Estimates from a network trained on simulations for known or invented materials (not simulated directly):

ML-r2SCAN meta-GGA gives ScPt2(11-20) surface [#180] an electron work function of 4.2 eV.

ML-r2SCAN meta-GGA predicts that Fe5Rh4Al(102) surface [#38] has an electron work function of 4.5 eV.

ML-r2SCAN+rVV10 predicts that the (113) surface of Y4SiC2 [Cmcm] has an electron work function of 3.2 eV.

ML-r2SCAN meta-GGA gives Ta(111) surface [#223] an electron work function of 3.9 eV.

ML-DFT (PBEsol) gives Fe4NiIr10Pt(010) surface [#47] an electron work function of 5.2 eV.

ML-r2SCAN meta-GGA predicts that MgRuAl2(311) surface [#123] has an electron work function of 3.9 eV.

ML-r2SCAN meta-GGA gives Zr5Ge2(10-1) surface [#15] an electron work function of 3.5 eV.

ML-r2SCAN meta-GGA gives NbS(10-11) surface [#189] an electron work function of 3.9 eV.

ML-r2SCAN+rVV10 predicts that La12TbCe2Sb3Te12(011) surface [#14] has an electron work function of 3.1 eV.

ML-r2SCAN meta-GGA gives the (0001) surface of Zr2OsAl3 [P63/mmc] an electron work function of 3.7 eV.

ML-r2SCAN meta-GGA gives ZrRh5(101) surface [#65] an electron work function of 4.4 eV.

ML-r2SCAN meta-GGA gives YRhCd2(170) surface [#63] an electron work function of 3.5 eV.